Si0.875Sn0.125–MgS heterointerface on a (001) Si0.5Ge0.5 substrate / ML-HSE06 + SOC (remark: this method failed a lab check) / E_v(Si0.875Sn0.125) - E_v(MgS): 2.42 eV
InAs0.75P0.25–In0.875Ga0.125As heterointerface on a (001) Al0.875Ga0.125Sb substrate / ML-HSE06 + SOC (remark: this method failed a lab check) / E_v(InAs0.75P0.25) - E_v(In0.875Ga0.125As): -0.09 eV
GaAs–In0.75Al0.1875Ga0.0625As heterointerface on a (001) In0.41Al0.59As substrate / ML-HSE06 + SOC (remark: this method failed a lab check) / E_v(GaAs) - E_v(In0.75Al0.1875Ga0.0625As): 0.12 eV
AlAs0.0625P0.9375–GaAs0.5P0.5 heterointerface on a (001) InP substrate / ML-HSE06 + SOC (remark: this method failed a lab check) / E_v(AlAs0.0625P0.9375) - E_v(GaAs0.5P0.5): -0.66 eV
AlAs0.3125P0.6875/Zn0.6875Mg0.3125Se on GaAs0.5P0.5(110) / ML-HSE06 + SOC (remark: this method failed a lab check) / E_v(AlAs0.3125P0.6875) - E_v(Zn0.6875Mg0.3125Se): 0.34 eV
Al0.875Ga0.125Sb/Al0.625Ga0.375Sb on InAs(110) / ML-HSE06 + SOC (remark: this method failed a lab check) / E_v(Al0.875Ga0.125Sb) - E_v(Al0.625Ga0.375Sb): -0.11 eV
InAs–In0.25Ga0.75As0.3125Sb0.6875 heterointerface on a (001) InP substrate / ML-HSE06 + SOC (remark: this method failed a lab check) / E_v(InAs) - E_v(In0.25Ga0.75As0.3125Sb0.6875): -0.54 eV
CdS0.1875Se0.8125/In0.6875Ga0.3125P0.5Sb0.5 on GaAs(110) / ML-HSE06 + SOC (remark: this method failed a lab check) / E_v(CdS0.1875Se0.8125) - E_v(In0.6875Ga0.3125P0.5Sb0.5): -1.28 eV
In0.3125Ga0.6875As–In0.3125Al0.6875As heterointerface on a (001) InP substrate / ML-HSE06 + SOC (remark: this method failed a lab check) / E_v(In0.3125Ga0.6875As) - E_v(In0.3125Al0.6875As): 0.37 eV
AlAs–ZnSe0.8125Te0.1875 heterointerface on a (110) GaAs substrate / ML-HSE06 + SOC (remark: this method failed a lab check) / E_v(AlAs) - E_v(ZnSe0.8125Te0.1875): 0.14 eV
In0.625Ga0.375As0.5625Sb0.4375–GaAs heterointerface on a (001) InAs substrate / ML-HSE06 + SOC (remark: this method failed a lab check) / E_v(In0.625Ga0.375As0.5625Sb0.4375) - E_v(GaAs): 0.03 eV
Zn0.8125Mg0.1875Se–ZnS0.625Se0.375 heterointerface on a (110) GaP0.9375Sb0.0625 substrate / ML-HSE06 + SOC (remark: this method failed a lab check) / E_v(Zn0.8125Mg0.1875Se) - E_v(ZnS0.625Se0.375): 0.37 eV
GaSb–GaP0.5625Sb0.4375 heterointerface on a (001) Al0.5Ga0.5P substrate / ML-HSE06 + SOC (remark: this method failed a lab check) / E_v(GaSb) - E_v(GaP0.5625Sb0.4375): 0.79 eV
In0.1875Ga0.8125As0.25Sb0.75/In0.4375Ga0.5625As on InP(001) / ML-HSE06 + SOC (remark: this method failed a lab check) / E_v(In0.1875Ga0.8125As0.25Sb0.75) - E_v(In0.4375Ga0.5625As): 0.69 eV
In0.6875Ga0.3125As0.25P0.75–AlP heterointerface on a (001) GaAs0.6875P0.3125 substrate / ML-HSE06 + SOC (remark: this method failed a lab check) / E_v(In0.6875Ga0.3125As0.25P0.75) - E_v(AlP): 0.82 eV
GaAs0.1875P0.8125–In0.375Ga0.625As0.0625P0.9375 heterointerface on a (001) GaAs substrate / ML-HSE06 + SOC (remark: this method failed a lab check) / E_v(GaAs0.1875P0.8125) - E_v(In0.375Ga0.625As0.0625P0.9375): 0.18 eV
Si0.9375Ge0.0625/Si0.375Ge0.625 on In0.625Al0.375As(001) / ML-HSE06 + SOC (remark: this method failed a lab check) / E_v(Si0.9375Ge0.0625) - E_v(Si0.375Ge0.625): -0.25 eV
In0.375Ga0.625As0.3125Sb0.6875–AlP heterointerface on a (001) GaAs substrate / ML-HSE06 + SOC (remark: this method failed a lab check) / E_v(In0.375Ga0.625As0.3125Sb0.6875) - E_v(AlP): 1.89 eV
Zn0.875Cd0.125Se–In0.5Ga0.5P heterointerface on a (110) GaAs substrate / ML-HSE06 + SOC (remark: this method failed a lab check) / E_v(Zn0.875Cd0.125Se) - E_v(In0.5Ga0.5P): -0.39 eV
Al0.5Ga0.5As0.8125Sb0.1875–Si0.75Ge0.25 heterointerface on a (001) Ge substrate / ML-HSE06 + SOC (remark: this method failed a lab check) / E_v(Al0.5Ga0.5As0.8125Sb0.1875) - E_v(Si0.75Ge0.25): -0.05 eV
Al0.125Ga0.875As–Si heterointerface on a (110) ZnSe substrate / ML-HSE06 + SOC (remark: this method failed a lab check) / E_v(Al0.125Ga0.875As) - E_v(Si): 0.00 eV
In0.3125Al0.6875As0.0625P0.9375–In0.5Ga0.5As0.1875P0.8125 heterointerface on a (001) GaAs substrate / ML-HSE06 + SOC (remark: this method failed a lab check) / E_v(In0.3125Al0.6875As0.0625P0.9375) - E_v(In0.5Ga0.5As0.1875P0.8125): -0.43 eV
In0.4375Ga0.5625P/In0.5Al0.4375Ga0.0625P on GaAs(110) / ML-HSE06 + SOC (remark: this method failed a lab check) / E_v(In0.4375Ga0.5625P) - E_v(In0.5Al0.4375Ga0.0625P): 0.23 eV
In0.75Ga0.25As0.25P0.75–AlSb heterointerface on a (001) InP substrate / ML-HSE06 + SOC (remark: this method failed a lab check) / E_v(In0.75Ga0.25As0.25P0.75) - E_v(AlSb): -0.72 eV